Provenance: each value below was estimated by a machine-learned model emulating the named method, and none was calculated or measured. Some random noise has been added.

ML-estimated hybrid DFT (HSE06) binding energy for neutral defects (isolated defects minus complex) for a zinc-site vacancy complexed with vanadium on the gallium site in monoclinic InGaZnO4 (P2/m, monoclinic, an ordered alloy): 4.0 eV.
The ML-estimated DFT (r2SCAN) prediction for the minimum segregation energy (interface minus semiconductor interior, at the most favourable site) of an extra Mo atom between lattice sites at the YSi (CrB type)/SiGe(100) interface (remark: an idealized interface) is about -2.59 eV.
The full dissociation energy (cost of separating the cluster into a vacancy and individual dopants, all neutral) for a vacant site bordered by one Al and three In in substitutional positions in diamond-cubic Ge (Fd-3m, No. 227), according to ML-estimated hybrid DFT (HSE06), is 3.49 eV.
The capture energy (drop in energy on adding one neutral interstitial to the neutral cluster) for the defect in Ge made by adding the Hf interstitial to the P4V cluster, according to ML-estimated hybrid DFT (HSE06), is about 3.12 eV.
With the ML-estimated hybrid DFT (HSE06) functional, the pair binding energy (neutral defects, positive if bound) for a defect pair of a Fe-on-Ge substitution and a Be-on-Si substitution in zinc-blende SiGe (long-range-ordered alloy) works out to 0.4 eV.
Going by ML-estimated hybrid DFT (HSE06), the binding energy of the complex (energy cost of separating the pair) for neutral pair from neutral constituents for a nearest-neighbor Ti$_{\mathrm{i}}$–F$_{\mathrm{P}}$ pair in zinc-blende indium phosphide should be 1.4 eV.
